Surrogate-model predictions

Crystal  Symmetry  System  Method  Result
alpha-quartz silicon(IV) oxide  P3₂21, #154  complex of the sodium interstitial and the lithium interstitial  surrogate HSE  binding energy (positive means attraction) for Fermi level in the middle of the gap -1.1 eV
rutile (titanium(IV) oxide)  -  complex of the sodium interstitial and sulfur replacing oxygen  surrogate HSE  binding energy (positive means attraction) for neutral pair from neutral constituents 0 eV
rutile germanium(IV) oxide  -  complex of tungsten replacing germanium and magnesium replacing germanium  surrogate HSE  binding energy (positive means attraction) for Fermi level at the valence band maximum 0.44 eV
indium gallium zinc oxide  P2/m, #10  complex of a gallium interstitial and hafnium replacing gallium, chemically ordered alloy  surrogate HSE  binding energy (positive means attraction) for (Hf_{Ga}-Gaᵢ) (q = +2) from Hf_{Ga} (q = +1) + Gaᵢ (q = +1) -0.15 eV
beta-Si3N4  P63/m  Ga on Si's site next to Nb on Si's site  surrogate HSE  binding energy (positive means attraction) for (Ga_{Si}-Nb_{Si}) (q = +1) from Ga_{Si} (q = 0) + Nb_{Si} (q = +1) 0.17 eV
diamond-cubic germanium  Fd3̄m, #227  complex of the oxygen interstitial and the chlorine interstitial  ML-estimated HSE  binding energy (positive means attraction) for Fermi level at the conduction band minimum 0.51 eV
diamond cubic elemental silicon  Fd3̄m, #227  complex of carbon on a lattice site and silver on a lattice site  surrogate HSE  binding energy (positive means attraction) for (Ag_{Si}-C_{Si}) (q = -1) from Ag_{Si} (q = -1) + C_{Si} (q = 0) 0.91 eV
cubic diamond (carbon)  -  complex of zinc on a lattice site and arsenic on a lattice site  estimated HSE  binding energy (positive means attraction) for neutral pair from neutral constituents 5.16 eV
wurtzite AlN  P63mc  Si on Al's site next to Sr on Al's site  ML-estimated HSE  binding energy (positive means attraction) for (Si_{Al}-Sr_{Al}) (q = +1) from Si_{Al} (q = +1) + Sr_{Al} (q = 0) 0.42 eV
monoclinic zirconium(IV) oxide  -  complex of an oxygen interstitial and iodine replacing oxygen  surrogate HSE  binding energy (positive means attraction) for neutral pair from neutral constituents 2.75 eV
alpha-tin(II) oxide  P4/nmm, #129  complex of a vacant tin site and zirconium replacing tin  ML-predicted HSE  binding energy (positive means attraction) for (Zr_{Sn}-Va_{Sn}) (q = -1) from Zr_{Sn} (q = 0) + Va_{Sn} (q = -2) + h⁺ 0.27 eV
θ-Al2O3  C2/m  C on O's site next to Fe on Al's site  ML-HSE  binding energy (positive means attraction) for (C_{O}-Fe_{Al}) (q = +5) from C_{O} (q = +4) + Fe_{Al} (q = +1) 0.38 eV
CuAu-I ordered In₀.₅Ga₀.₅As  P4̄m2, #115  complex of titanium replacing indium and aluminum replacing indium, chemically ordered alloy  ML-HSE  binding energy (positive means attraction) for Fermi level at the conduction band minimum -0.08 eV
zinc-blende aluminium arsenide  -  complex of the chlorine interstitial and lithium replacing aluminum  ML-predicted HSE  binding energy (positive means attraction) for neutral pair from neutral constituents 2.27 eV
beta-gallium sesquioxide  C2/m, #12  complex of hafnium replacing gallium and silver replacing gallium  surrogate HSE  binding energy (positive means attraction) for Fermi level at the conduction band minimum 0.98 eV
zinc-blende indium monophosphide  -  complex of the iron interstitial and boron replacing indium  ML-HSE  binding energy (positive means attraction) for (B_{In}-Feᵢ) (q = +1) from B_{In} (q = 0) + Feᵢ (q = +1) 0.29 eV
wurtzite gallium mononitride  P6₃mc, #186  complex of the beryllium interstitial and chlorine replacing nitrogen  ML-estimated HSE  binding energy (positive means attraction) for neutral pair from neutral constituents 0.58 eV
rhombohedral lanthanum aluminium oxide  -  complex of calcium replacing aluminum and beryllium replacing aluminum  ML-HSE  binding energy (positive means attraction) for (Be_{Al}-Ca_{Al}) (q = 0) from Be_{Al} (q = 0) + Ca_{Al} (q = 0) 1.02 eV
zinc-blende CdTe  F-43m  N on Te's site next to interstitial K  surrogate HSE  binding energy (positive means attraction) for neutral pair from neutral constituents 1.99 eV
B1 magnesium monoxide  -  complex of titanium replacing magnesium and carbon replacing oxygen  ML-estimated HSE  binding energy (positive means attraction) for Fermi level at the valence band maximum -4.43 eV
HfO2  Pca21  Lu on Hf's site next to interstitial Fe  ML-estimated HSE  binding energy (positive means attraction) for (Lu_{Hf}-Feᵢ) (q = +2) from Lu_{Hf} (q = -1) + Feᵢ (q = +3) 0.74 eV
zinc-blende gallium monoarsenide  F4̄3m, #216  complex of zirconium replacing gallium and calcium replacing gallium  ML-estimated HSE  binding energy (positive means attraction) for Fermi level in the middle of the gap 0.3 eV
wurtzite zinc monoxide  -  complex of a zinc interstitial and indium replacing zinc  ML-estimated HSE  binding energy (positive means attraction) for Fermi level at the valence band maximum -1.12 eV
ordered Hf₀.₅Zr₀.₅O₂  Pc, #7  complex of a vacant zirconium site and lanthanum replacing hafnium, chemically ordered alloy  ML-estimated HSE  binding energy (positive means attraction) for neutral pair from neutral constituents 1.34 eV
zinc-blende ZnSe  F-43m  Ga on Zn's site next to In on Zn's site  estimated HSE  binding energy (positive means attraction) for (Ga_{Zn}-In_{Zn}) (q = +2) from Ga_{Zn} (q = +1) + In_{Zn} (q = +1) -0.24 eV
2H-moly disulfide  P6₃/mmc, #194  complex of niobium replacing molybdenum and magnesium replacing molybdenum  surrogate HSE  binding energy (positive means attraction) for (Mg_{Mo}-Nb_{Mo}) (q = 0) from Mg_{Mo} (q = 0) + Nb_{Mo} (q = -1) + h⁺ 0.33 eV
zinc-blende SiGe  F-43m  Ga on Si's site next to Ru on Si's site, an ordered alloy  estimated HSE  binding energy (positive means attraction) for Fermi level at the conduction band minimum -0.14 eV
tetragonal strontium titanium trioxide  -  complex of the copper interstitial and carbon replacing oxygen  surrogate HSE  binding energy (positive means attraction) for (C_{O}-Cuᵢ) (q = +1) from C_{O} (q = 0) + Cuᵢ (q = +1) 0.6 eV
4H-SiC  P63mc  Ge on Si's site next to Zr on Si's site  ML-estimated HSE  binding energy (positive means attraction) for (Ge_{Si}-Zr_{Si}) (q = 0) from Ge_{Si} (q = 0) + Zr_{Si} (q = 0) -0.04 eV
c-boron nitride  -  complex of sulfur replacing nitrogen and lithium replacing boron  ML-predicted HSE  binding energy (positive means attraction) for (Li_{B}-S_{N}) (q = 0) from Li_{B} (q = -1) + S_{N} (q = +1) 1.56 eV